- Nb2O12Sc2Ti3 (P-1): ML-HSE06 (remark: without LO-TO splitting) highest optical phonon frequency at Γ 767 cm^-1